# Properties predicted by machine learning for known or invented materials (not calculations)

When rhombohedral LaNbN2 (01-12) (space group R-3m) is calculated with an ML model of the study of adsorption in HSE06 (starting from r2SCAN's structures), the ΔE_S* (HSE06) is -2.1 eV. When Si0.72Sr0.18Al0.1O1.77 glass is calculated with ML-r2SCAN with HSE06's shift (remark: a learned potential made the glass; this method failed a lab check), the predicted Tauc gap energy ET is 6.7 eV. When the (111) surface of Ba3As2P4O16 (space group C2/c) (from the bulk band edges) is calculated with ML-r²SCAN, the ionization energy is 6.7 eV. We ran an ML model of the study of adsorption in HSE06+D4 (starting from r2SCAN's structures) on cubic Fe2CoSi (110) (space group F-43m) and found that its ΔE_S* (HSE06+D4) is -2.6 eV. We ran ML-HSE06+SOC on In0.9375Ga0.0625P/In0.3125Al0.1875Ga0.5As0.5Sb0.5 on GaAs(001) (remark: this method failed a lab check) and found that its Ec(second layer) - Ec(first layer) is 0.2 eV. When monoclinic AlTaO4 (space group P2/c) is calculated with ML-r2SCAN+U (remark: without LO-TO splitting), the maximum zone-center phonon frequency (no LO-TO splitting) is 873 cm^-1. We ran ML-r²SCAN on Fe0.65B0.26Nb0.09 glass (remark: a learned potential made the glass) and found that its volumetric mass density is 7.4 g cm⁻³. We ran ML-r²SCAN on triclinic Cs3Rb3Np4N12 (space group P1) and found that its mh is 5 m_e. We ran ML-r²SCAN on rhombohedral Cd4Se3S (space group R3m) and found that its ε∞ (r2SCAN) is 6.2. We ran ML-r²SCAN on monoclinic Ag2MnS3 (space group Cc) and found that its elastic shear modulus is 10 GPa. When hexagonal MoPt5 (space group P-62m) is calculated with ML-r²SCAN, the formation energy from the elements is -0.2 eV per atom. We ran ML-r2SCAN+rVV10 on CdTe(110)/BiGaO3(001) (remark: this method failed a lab check) and found that its work of separation is 0.5 J/m².